Properties predicted by machine learning for real and hypothetical materials (not simulated directly).

ML-r²SCAN+rVV10 predicts that Zr7Sc3Ta7Co2Os7 [#2] has an E_f of -0.39 eV/atom.

ML-r2SCAN gives Ge2Si [#11] an E_f of 0.01 eV/atom.

ML-r2SCAN gives HfTiAu2Ni2In2 [#115] an E_f of -0.36 eV/atom.

ML-r2SCAN gives Al3In3Ag6P8 [#220] an E_f of -0.16 eV/atom.